Estimates, from a fitted model

compound | ML-estimated Debye temperature [K]
Ta0.9Zr0.1: 248
Os0.64Pt0.36: 401
Ce3CsGe9As4: 251
Bi1.16Pb0.84Pd: 148
CoCu3: 360
Pd5Al2Eu: 273
Ta2Mn3.5Ge0.5: 378
SrNi2As1.28Sb0.72: 238
AlCIr2: 301
Ir2ZrP: 302
Pd2Lu: 244
K9Al3MoAs8: 194
WY3O7: 464
Ba2La2Y2MnO10: 401
Au0.19Pd0.81Te2: 205
Mo2InVO8 (P2_1/c): 337
Bi2Zr: 211
Ni2SrSbP: 283
Ti5B4: 801
Fe0.94Rh2SnV0.06: 306
Sr2Mn2ZnP2O2 (I4/mmm): 300
Ta3Si (P42/n): 301
YRh6Ge4 (P-6m2): 372
IrTiSi: 372